Machine-learning estimates for known or invented materials

Crystal  Space group  System  Method  Remark  Result
Sr3YIr8  P-4m2, No. 115  (113) slab  ML-r²SCAN  -  surface energy σ 1.63 J m-2
K2NiF4-structured strontium orthotitanate (001) covered by nickel(001)  -  -  ML-r2SCAN+rVV10  this method failed a lab check  ideal work of separation (W_sep) 1.32 J m-2
Ca(111) on V-ended V3Si(111) (A15 structure)  -  -  ML-r2SCAN+rVV10  this method failed a lab check  ideal work of separation (W_sep) 2.05 J m-2
YCu5(0001) contact to sodium fluoride (100), lattice match 2  -  -  ML-r2SCAN+rVV10 with HSE06 band edges  this method failed a lab check  n-type Schottky barrier 2.64 eV
MgxZn1−xO (x = 0.125)/In0.375Al0.1875Ga0.4375N interface grown on AlN(0001)  -  -  ML-HSE06 + spin-orbit coupling  this method failed a lab check  conduction-band offset (In0.375Al0.1875Ga0.4375N minus Mg0.125Zn0.875O) -0.56 eV
melt-quenched amorphous In0.81Mg0.14P0.05O1.48  -  -  ML-r2SCAN with HSE06's shift  a learned potential made the glass; this method failed a lab check  predicted Tauc optical gap 2.30 eV
SbO3  R-3c  -  ML-r2SCAN+rVV10  -  shear elastic modulus 96 GPa
Cu2CdSnTe2Se2  C2, No. 5  V_Se× defect, Se-rich  ML-r2SCAN+rVV10  -  formation enthalpy 1.93 eV
Y3Al2Bi5F30  C2, No. 5  -  ML-r²SCAN  -  hole effective mass m_h* 4.9 mₑ
single-layer α-In2Se3 (tetrahedral indium down) in contact with titanium carbide (100)  -  -  ML-r2SCAN+rVV10  -  rigid work of separation 0.34 J m-2
Ba4SrRu3O12  P63mc  -  ML-r2SCAN+rVV10  -  predicted electronic band gap 0.68 eV
SrTl(110) contact to lanthanum gallate (001), lattice match 2  -  -  ML-r2SCAN+rVV10 with HSE06 band edges  this method failed a lab check  n-type Schottky barrier 1.64 eV
La3MnN5  I4/mcm, No. 140  (101) slab  ML-r2SCAN+rVV10  -  surface energy σ 1.21 J m-2
bilayer of CaI2O4  -  -  ML-r2SCAN+rVV10  this method failed a lab check  interfacial work of separation 0.448 J m-2
Sc3FeO6  R-3, No. 148  -  ML-r2SCAN0  -  static dielectric constant 15.7
CsBaP  Pm, No. 6  -  ML-HSE  -  predicted electronic band gap 1.40 eV
Na4Mg3CdH12  P-1, No. 2  (001) slab  ML-r²SCAN  -  IP 4.83 eV
amorphous Al82Hf18 oxynitride with 20% N  -  -  ML-r²SCAN  a learned potential made the glass  static dielectric constant 11.1
CsKGeF6  P312, No. 149  (11-20) slab  ML-r²SCAN  -  IP 8.56 eV
ScZn2Cu9O9  I213, No. 199  -  ML-HSE  -  optical permittivity ε_opt 5.36
In0.6875Al0.3125As0.5625P0.4375/In0.5625Ga0.4375As on InP(001)  -  -  ML-HSE06 + spin-orbit coupling  this method failed a lab check  conduction-band offset (In0.5625Ga0.4375As minus In0.6875Al0.3125As0.5625P0.4375) -0.48 eV
Ba2CuAl  Amm2, No. 38  -  ML-r²SCAN  -  heat of formation -0.10 eV per atom
amorphous Si53Ti23Ir16Al8 oxide  -  -  ML-r²SCAN  a learned potential made the glass  static dielectric constant 7.20
C2H2BrN3  Pbca  -  ML-r2SCAN+rVV10  -  heat of formation 0.08 eV per atom
bilayer of VSbO4  -  -  ML-r2SCAN+rVV10  this method failed a lab check  interfacial work of separation 0.486 J m-2
titanium nitride deposited on InAlP2(110)  -  -  ML-r²SCAN  -  specific interfacial energy 1.76 J m-2
melt-quenched amorphous Al0.35Sn0.35Zn0.17Mg0.13O1.525  -  -  ML-r2SCAN+rVV10  a learned potential made the glass  Young's modulus (Y) 132 GPa
CaAu4In  Cmcm, No. 63  -  ML-r²SCAN  -  shear elastic modulus 18.8 GPa
Na3SmBr6  R-3, No. 148  -  ML-HSE  4f levels left out  predicted electronic band gap 5.60 eV
YInCoIr6Pd11  Cm, No. 8  -  ML-r²SCAN  -  plasma energy 3.09 eV
CrCo4W3  P-4m2, No. 115  -  ML-r²SCAN  -  shear elastic modulus 113 GPa
Ca3Au3Al  C2/m, No. 12  -  ML-r²SCAN  -  B_0 57 GPa